ML estimates for materials that may not exist:

[ML-DFT (r2SCAN)] SrLa3Zn2PbF17 (I-4), at 300 K: ω at 90% κ_ph accumulation = 174 cm⁻¹
[ML-DFT (r2SCAN)] Sr2Cd2AsPH2 (P6_3mc, no. 186), temp. 300 K: ω at 90% κ_ph accumulation = 101 cm⁻¹